Surrogate-model predictions

Formula; Symmetry; Case; Theory; Remark; Result
zinc blende aluminum arsenide; F-43m; complex of interstitial Cu and substitutional Fe on the Al site (Cu_i–Fe_Al); ML-hybrid DFT (HSE06); shallow levels aren't counted; (1+/0) thermodynamic transition level above the valence band edge 0.56 eV
alpha-quartz silica; -; complex of substitutional N on the O site and substitutional Lu on the Si site (N_O–Lu_Si); ML-predicted hybrid DFT (HSE06); shallow levels aren't counted; (2+/1+) thermodynamic transition level above the valence band edge 1.18 eV